Approximate values: calculated results with some random noise added.

System: the complex formed by Y on the Ca site and a F vacancy in CaF2 (Fm-3m, no. 225); functional: approximate HSE06 hybrid DFT; (0/+1) defect level above the top of the valence band: about 8.09 eV.
The entry for Cl on O's site next to interstitial O in α-Al2O3 (R-3c) (remark: Cl_O–O_i(+5) can rearrange into a lower defect; Cl_O–O_i(+5) has rearranged away from the named sites; Cl_O–O_i(+5) may not be converged) records the approximate PBE0 (+2/+5) defect level above the top of the valence band as 0.26 eV.
System: an oxygen–titanium divacancy in rutile O2Ti (P42/mnm, no. 136) (remark: sensitive to the host's soft mode; the host may rearrange around v_O–v_Ti(+1)); functional: approximate HSE06 hybrid DFT; (−2/+1) defect level above the top of the valence band: 1.42 eV.
Evaluating the (0/+2) defect level above the top of the valence band for the complex formed by S on the O site and an O vacancy in monoclinic Ga2O3 with approximate PBE0 gives about 3.4 eV.
Entry for Ag on Zn's site next to S on O's site in wurtzite ZnO (P63mc) (remark: Ag_Zn–S_O(+5) can rearrange into a lower defect; Ag_Zn–S_O(+5) has rearranged away from the named sites; the host may rearrange around Ag_Zn–S_O(+5); Ag_Zn–S_O(+5) may not be converged): approximate HSE06 hybrid DFT (+3/+5) defect level above the top of the valence band = 0.68 eV.
In the approximate HSE06 hybrid DFT description of the complex formed by Li on the Zn site and a Zn vacancy in GaInO4Zn (P2/m, no. 10, an ordered alloy) (remark: the host may rearrange around Li_Zn–v_Zn(0)), the (−2/0) defect level above the top of the valence band is 1.18 eV.
When C on O's site next to C on O's site in β-Ga2O3 (C2/m) (remark: C_O–C_O(+6) may not be converged; C_O–C_O(+4) may not be converged; the host may rearrange around C_O–C_O(+4); the host may rearrange around C_O–C_O(+6)) is treated with approximate HSE06 hybrid DFT, the (+4/+6) defect level above the top of the valence band is about 0.65 eV.
The approximate PBE0 functional places the (−2/−1) defect level above the top of the valence band for the complex formed by Si on the B site and a B vacancy in BN (F-43m, no. 216) at 2.67 eV.
The approximate HSE06 hybrid DFT prediction for the (−1/0) defect level above the top of the valence band of the complex formed by Zn on the Al site and Zn on the Al site in sapphire (Al2O3) is about 1.2 eV.
Here the (−1/0) defect level above the top of the valence band for the complex formed by Zr on the Hf site and Zr on the Hf site in monoclinic HfO2 (P21/c, no. 14) is given by approximate PBE0 as about 5.60 eV.
Based on approximate PBE0, the (+3/+4) defect level above the top of the valence band for the complex formed by La on the Hf site and N on the O site in monoclinic HfO2 (remark: La_Hf–N_O(+4) may not be converged; the host may rearrange around La_Hf–N_O(+3); the host may rearrange around La_Hf–N_O(+4)) is estimated at about 0.99 eV.
